Values estimated by a neural network for real and hypothetical materials.

crystal & space group & case & theory & remark & result \\
\hline
anti-bixbyite beryllium nitride & - & Li at the Be position, in the growth limit that most favours this defect & ML-r2SCAN with HSE06 band edges & further charges may be stable & ΔH$_f$ (E$_F$ = E$_{VBM}$ + E$_g$/2) 0.53 eV \\
NbGe$_5$ & No. 13 & - & ML-r2SCAN meta-GGA & - & plasma frequency 3.58 eV \\
Sr2Fe5Sn7Rh13 & I4/m & - & ML-r2SCAN meta-GGA & - & estimated VBM–CBM gap 0.00 eV \\
Mn$_4$InBiO$_{17}$ & No. 2 & - & ML-HSE06 hybrid DFT & - & estimated VBM–CBM gap 2.55 eV \\
GaN covered by Dy$_{0.9}$Y$_{0.1}$O$_{1.5}$ & - & - & ML-r2SCAN with hybrid band edges & a learned potential made the glass; this method failed a lab check; 4f levels left out & CBO (barrier for electrons) 1.24 eV \\
Cu$_6$B$_{12}$O$_{25}$ & No. 5 & - & ML-r2SCAN+U and HSE06 & - & static dielectric constant 8.7 \\
Al3Co2Tb & P6/mmm & - & ML-r2SCAN meta-GGA & - & room-temperature resistivity 41.4 uOhm cm \\
CoGaRhO$_4$ & No. 91 & - & ML-r2SCAN+U & - & shear modulus 69 GPa \\
CrGeTe$_3$(0001) (R$\bar{3}$)/SnSb$_2$Te$_4$(0001) (R$\bar{3}$m) stack & - & - & ML-r2SCAN+rVV10 with HSE06 band edges & - & valence band offset of the film with respect to the substrate -0.43 eV \\
CrB/AlP(001) & - & - & ML-r2SCAN meta-GGA & - & interfacial energy 2.22 J m⁻² \\
Mo(110) coating on KCl(001) & - & - & ML-r2SCAN+rVV10 with HSE06 band edges & - & φ$_{Bn}$ 2.04 eV \\
InSiTe2 & R-3m & (10-11) surface & ML-r2SCAN+rVV10 & - & work function φ 4.30 eV \\